# Predictions of a model fitted to DFT for real and hypothetical materials

ML-r2SCAN gives Mo3B4O15 in P2_1 a CBM effective mass of 11.1 m0.